ZnWO₄ (zinc tungstate) (C2/c, no. 15), single Zn ↔ W site swap, charge: 0; ML-DFT-r2SCAN; energy required to interchange two atoms on nearby lattice sites: 3.66 eV
ordered Ta₁.₅Nb₀.₅Mo (P4/mmm, no. 123), single Ta ↔ Mo site swap, charge: 0; ML-DFT-r2SCAN; energy required to interchange two atoms on nearby lattice sites: -0.01 eV
SbSiTe₃ (P3̄1m, no. 162), single Sb ↔ Te site swap, charge: 0; ML-r2SCAN+rVV10; energy required to interchange two atoms on nearby lattice sites: 1.01 eV
AgScGeSeO₆ (P1, no. 1), single Se ↔ Ag site swap, charge: 0; ML-DFT-r2SCAN; energy required to interchange two atoms on nearby lattice sites: 2.17 eV
LaTe₃ (lanthanum tritelluride) (P2₁/m, no. 11), single La ↔ Te site swap, charge: 0; ML-r2SCAN+rVV10; energy required to interchange two atoms on nearby lattice sites: 2.27 eV
Pb₄NiCu₄Ca₂O₁₈ (P6₃/mmc, no. 194), single Cu ↔ Pb site swap, charge: 0; ML-r2SCAN+U; energy required to interchange two atoms on nearby lattice sites: 1.53 eV
TiAl₈Ni₃ intermetallic (Amm2, no. 38), single Al ↔ Ni site swap, charge: 0; ML-DFT-r2SCAN; energy required to interchange two atoms on nearby lattice sites: 1.36 eV
VTaBeBi₂O₉ (Cm, no. 8), single Ta ↔ Be site swap, charge: 0; ML-DFT-r2SCAN; energy required to interchange two atoms on nearby lattice sites: 1.23 eV
ordered Sc₀.₁₂₅Al₀.₈₇₅N (Cm, no. 8), single Al ↔ Sc site swap, charge: 0; ML-DFT-r2SCAN; energy required to interchange two atoms on nearby lattice sites: -0.69 eV
ZnCN2 (I-42d), C and N on each other's sites, charge: 0; ML-DFT-r2SCAN; energy required to interchange two atoms on nearby lattice sites: 2.48 eV
CaNiV2O7 (P21/c), Ni and Ca on each other's sites, charge: 0; ML-r2SCAN+U; energy required to interchange two atoms on nearby lattice sites: 1.57 eV
PtCu₈ intermetallic (P1̄, no. 2), single Pt ↔ Cu site swap, charge: 0; ML-DFT-r2SCAN; energy required to interchange two atoms on nearby lattice sites: 0.10 eV
zirconium ruthenium indium silicide (Zr₂Ru₅InSi₂) (P4/mbm, no. 127), single Ru ↔ In site swap, charge: 0; ML-DFT-r2SCAN; energy required to interchange two atoms on nearby lattice sites: 1.32 eV
ZrSbAs₂RuRh (R3, no. 146), single Sb ↔ As site swap, charge: 0; ML-DFT-r2SCAN; energy required to interchange two atoms on nearby lattice sites: 0.03 eV
ScCaSi₄N₇ (P6₃mc, no. 186), single Sc ↔ Si site swap, charge: 0; ML-DFT-r2SCAN; energy required to interchange two atoms on nearby lattice sites: 3.64 eV
Ni₅Pd₃ intermetallic (C2/c, no. 15), single Ni ↔ Pd site swap, charge: 0; ML-DFT-r2SCAN; energy required to interchange two atoms on nearby lattice sites: -0.01 eV
HfGa₂ intermetallic (Fddd, no. 70), single Ga ↔ Hf site swap, charge: 0; ML-DFT-r2SCAN; energy required to interchange two atoms on nearby lattice sites: 2.89 eV
calcium zirconium oxide (Ca₂ZrO₄) (Pbam, no. 55), single Ca ↔ Zr site swap, charge: 0; ML-DFT-r2SCAN; energy required to interchange two atoms on nearby lattice sites: 1.27 eV
LaTe (lanthanum monotelluride) (Fm3̄m, no. 225), single Te ↔ La site swap, charge: 0; ML-r2SCAN+rVV10; energy required to interchange two atoms on nearby lattice sites: 7.74 eV
YCa₂Pd₂Pt₇ intermetallic (Cmmm, no. 65), single Pd ↔ Pt site swap, charge: 0; ML-DFT-r2SCAN; energy required to interchange two atoms on nearby lattice sites: 0.08 eV
Pt₂Cu₃ intermetallic (P6₃/mmc, no. 194), single Pt ↔ Cu site swap, charge: 0; ML-DFT-r2SCAN; energy required to interchange two atoms on nearby lattice sites: 0.52 eV
AlSiTe3 (R-3), Te and Al on each other's sites, charge: 0; ML-DFT-r2SCAN; energy required to interchange two atoms on nearby lattice sites: 3.43 eV
Mn₄Al₂₃ intermetallic (P6₃/mmc, no. 194), single Al ↔ Mn site swap, charge: 0; ML-DFT-r2SCAN; energy required to interchange two atoms on nearby lattice sites: 1.29 eV
TaAu₅ intermetallic (P6̄2m, no. 189), single Au ↔ Ta site swap, charge: 0; ML-DFT-r2SCAN; energy required to interchange two atoms on nearby lattice sites: 0.94 eV
HfSnO4 (Cmmm), Sn and Hf on each other's sites, charge: 0; ML-DFT-r2SCAN; energy required to interchange two atoms on nearby lattice sites: 0.06 eV
OsSbSe (P2₁/c, no. 14), single Os ↔ Sb site swap, charge: 0; ML-DFT-r2SCAN; energy required to interchange two atoms on nearby lattice sites: 5.36 eV
MnFeAs (P-62m), Mn and Fe on each other's sites, charge: 0; ML-DFT-r2SCAN; energy required to interchange two atoms on nearby lattice sites: 0.38 eV
zinc nickel oxide (Zn₂Ni₂O₅) (C2/m, no. 12), single Zn ↔ Ni site swap, charge: 0; ML-r2SCAN+U; energy required to interchange two atoms on nearby lattice sites: 0.26 eV
RuRhGaCsO₆ (R3̄, no. 148), single Ru ↔ Ga site swap, charge: 0; ML-DFT-r2SCAN; energy required to interchange two atoms on nearby lattice sites: 1.06 eV
barium indium germanide (Ba₂InGe₂) (C2/m, no. 12), single Ge ↔ In site swap, charge: 0; ML-DFT-r2SCAN; energy required to interchange two atoms on nearby lattice sites: 0.35 eV
RhMg intermetallic (P4/mmm, no. 123), single Mg ↔ Rh site swap, charge: 0; ML-DFT-r2SCAN; energy required to interchange two atoms on nearby lattice sites: 1.59 eV
titanium chromium silicide (Ti₃CrSi₃) (C2/m, no. 12), single Cr ↔ Si site swap, charge: 0; ML-DFT-r2SCAN; energy required to interchange two atoms on nearby lattice sites: 1.90 eV